Within ML-r²SCAN, Gd2HgS4 (gadolinium mercury sulfide) [I-42d] is found to have an electronic permittivity of 8.0.
a-Ti30.3Pb4.5O65.2 was studied in ML-r²SCAN (remark: a learned potential made the glass), where its static dielectric constant equals 32.4.